ML-r2SCAN+rVV10 gives AlB2-type YSi2(10-11) grown on KF(100), fit 2 (remark: this method failed a lab check) an interfacial work of separation of 0.36 J/m^2.
ML-HSE06 gives monoclinic TlAg7ClF13 in C2/c, no. 15 a predicted energy band gap of 0.07 eV.
ML-r²SCAN gives orthorhombic As2O5 (diarsenic pentoxide) in Pmmn, no. 59 a me* of 0.37 m_0.
ML-r2SCAN and r2SCAN+rVV10 predicts that La2GdAg3Te6 in P-1 has a static dielectric constant ε0 of 18.0.